Estimates for ideal, clean interfaces

| crystal | functional | remark | result |
|---|---|---|---|
| orthorhombic RuB2 (001) on a monoclinic Bi2O3 (010) substrate | ML-r²SCAN+rVV10 | this method failed a lab check: work of separation | work of separation (WoS) 1.15 J/m2 |
| orthorhombic Gd3GaO6 (110) on a TiO2 (101) (I41/amd) substrate | ML-r²SCAN+rVV10 | - | work of separation (WoS) 1.57 J/m2 |
| hexagonal NbAu2 (11-20) on an orthorhombic Ti6Ge5 (010) substrate | ML-r²SCAN+rVV10 | - | work of separation (WoS) 3.51 J/m2 |
| Ru (0001)–KBr (001) interface | ML-r²SCAN+rVV10 | this method failed a lab check: a work of adhesion's change between two substrates | interfacial cleavage energy 0.59 J/m2 |
| P63/mmc V2GaC(10-10) on I-42d MgSiAs2(101) | ML-r²SCAN+rVV10 | this method failed a lab check: work of separation | work of separation (WoS) 1.44 J/m2 |
| rock-salt TbAs (100) on a C15 YRh2 (100) substrate | ML-r²SCAN+rVV10 | - | work of separation (WoS) 2.37 J/m2 |
| orthorhombic Ge2ON2 (100) on a hexagonal GaN (11-20) substrate | ML-r²SCAN+rVV10 | - | work of separation (WoS) 2.2 J/m2 |
| P-3m1 Ta2C(10-10) on Pbca PdSe2(001) | ML-r²SCAN+rVV10 | this method failed a lab check: work of separation | work of separation (WoS) 3.33 J/m2 |
| fcc Cu (110) on a cubic SrTl (100) substrate | ML-r²SCAN+rVV10 | - | work of separation (WoS) 2.13 J/m2 |
| Cu(001) on ZrSi(210) (FeB structure) | ML-r²SCAN+rVV10 | this method has passed no lab check, and failed one on pairs that react | interfacial cleavage energy 3.04 J/m2 |
| P42/mnm MoO2(100) on Pm-3m LuMg(110) | ML-r²SCAN+rVV10 | - | work of separation (WoS) 3.12 J/m2 |
| hexagonal Hf5Si3 (10-10) on an orthorhombic LaScO3 (100) substrate | ML-r²SCAN+rVV10 | this method failed a lab check: work of separation | work of separation (WoS) 2.41 J/m2 |
| trigonal IrGe4 (0001) on a cubic Ir (100) substrate | ML-r²SCAN+rVV10 | - | work of separation (WoS) 4.21 J/m2 |
| L12 Ni3Si (110) on an orthorhombic Pd2B (110) substrate | ML-r²SCAN+rVV10 | - | work of separation (WoS) 3.94 J/m2 |
| cubic LaH2 (111) on a hexagonal CaAgP (0001) substrate | ML-r²SCAN+rVV10 | this method failed a lab check: work of separation | work of separation (WoS) 0.76 J/m2 |
| fcc Cu (100) on a C15 YNi2 (111) substrate | ML-r²SCAN+rVV10 | - | work of separation (WoS) 3.04 J/m2 |